Surrogate-model predictions

Formula & Theory & Remark & Work of separation [J/m²] \\
\hline
P-1 In$_4$Sn$_3$O$_{12}$(001)/Fddd Sc$_2$S$_3$(001) interface & ML-estimated r2SCAN+rVV10 & - & 1.44 \\
Pm-3m MgPd(100)/P4$_2$/mnm CrO$_2$(100) interface & ML-estimated r2SCAN+rVV10 & - & 2.93 \\
P4/nmm LaOF(100)/P-43m Cu$_3$TaTe$_4$(100) interface & ML-estimated r2SCAN+rVV10 & - & 0.77 \\
Fm-3m MgSe(100)/Fm-3m RbF(100) interface & ML-estimated r2SCAN+rVV10 & - & 0.55 \\
Fd-3m ScNi$_2$(100)/Fm-3m Ni(100) interface & ML-estimated r2SCAN+rVV10 & - & 4.66 \\
Cmcm TiSi$_2$(001)/I4/mmm Y$_2$BiO$_2$(001) interface & ML-estimated r2SCAN+rVV10 & - & 2.15 \\
P6$_3$/mmc Mg(0001)/C2/c SrAl$_4$O$_7$(100) interface & ML-estimated r2SCAN+rVV10 & this method failed a lab check: work of separation & 0.73 \\
P-6m2 WC(10-11) on P21/m HfSe3(001) & ML-estimated r2SCAN+rVV10 & this method failed a lab check: work of separation & 2.2 \\
Pm-3n Mo$_3$Ge(110)/F-43m ZnSe(110) interface & ML-estimated r2SCAN+rVV10 & this method failed a lab check: work of separation & 2.16 \\
Fm-3m Na$_2$O(111)/P6$_3$/m Si$_3$N$_4$(0001) interface & ML-estimated r2SCAN+rVV10 & - & 3.08 \\
P6222 TaGe2(0001) on P63/mmc BaAgP(0001) & ML-estimated r2SCAN+rVV10 & this method failed a lab check: work of separation & 0.93 \\
P-3m1 Ta$_2$C(0001)/Pa-3 RuTe$_2$(100) interface & ML-estimated r2SCAN+rVV10 & this method failed a lab check: work of separation & 2.67 \\
P6$_3$/mmc Ho(0001)/P4$_2$/nmc ZrO$_2$(001) interface & ML-estimated r2SCAN+rVV10 & this method failed a lab check: work of separation & 2.22 \\
P2$_1$/c Pd$_7$Se$_2$(001)/Pnma Cr$_3$C$_2$(001) interface & ML-estimated r2SCAN+rVV10 & - & 3.66 \\
P-3m1 HfSe$_2$(0001)/P6$_3$/mmc Na$_3$P(0001) interface & ML-estimated r2SCAN+rVV10 & - & 0.51 \\
I4$_1$/amd YSi$_2$(001)/Pm-3m Ca$_3$PN(110) interface & ML-estimated r2SCAN+rVV10 & this method failed a lab check: work of separation & 1 \\
Pm-3n W(110) on Fddd InOF(101) & ML-estimated r2SCAN+rVV10 & this method failed a lab check: work of separation & 2.59 \\
P4$_1$2$_1$2 Ti$_5$Si$_4$(001)/Im-3m W(100) interface & ML-estimated r2SCAN+rVV10 & - & 5.39 \\
Rh(111) on SiC(11−20) (4H structure) & ML-estimated r2SCAN+rVV10 & this method failed its lab check & 3.84 \\
I-42m Cu$_2$ZnSiTe$_4$(110)/Fm-3m Rb$_2$Te(110) interface & ML-estimated r2SCAN+rVV10 & - & 0.56 \\
I4/m Hf$_5$Te$_4$(110)/P4/mmm NbRu(101) interface & ML-estimated r2SCAN+rVV10 & - & 2.44 \\
Fm-3m Au(100)/Immm Nb$_3$B$_4$(001) interface & ML-estimated r2SCAN+rVV10 & - & 3.56 \\
Cd(0001)–WO$_3$(010) (monoclinic tungsten trioxide type) interface & ML-estimated r2SCAN+rVV10 & this method failed a lab check: a work of adhesion's change between two substrates & 0.49 \\
R-3m RbLuO$_2$(0001)/P6$_3$mc ZnO(0001)A interface & ML-estimated r2SCAN+rVV10 & - & 0.82 \\
Pm-3m RuAl(111)/P6/mmm TaB$_2$(10-12) interface & ML-estimated r2SCAN+rVV10 & - & 4.81 \\
Fm-3m Na$_2$Te(110)/R-3m B(11-20) interface & ML-estimated r2SCAN+rVV10 & - & 0.85 \\
P4$_2$/mnm TaO$_2$(100)/Fm-3m Co(111) interface & ML-estimated r2SCAN+rVV10 & - & 1.92 \\
K(110)–ZnO(11−20) (wurtzite type) interface & ML-estimated r2SCAN+rVV10 & this method failed a lab check: a work of adhesion's change between two substrates & 0.77 \\
Pmmn Cu$_3$Ge(001)/Pna2$_1$ LiB$_3$O$_5$(210) interface & ML-estimated r2SCAN+rVV10 & this method failed a lab check: work of separation & 0.5 \\
Li(110)–YF$_3$(010) (β-YF3 type) interface & ML-estimated r2SCAN+rVV10 & this method failed a lab check: a work of adhesion's change between two substrates & 0.72 \\
Cmcm ScGe(001) on Pmn21 Cu3PSe4(010) & ML-estimated r2SCAN+rVV10 & this method failed a lab check: work of separation & 1.49 \\
I4/mmm Y$_2$BiO$_2$(001)/Pm-3m LiTl(100) interface & ML-estimated r2SCAN+rVV10 & - & 1.79 \\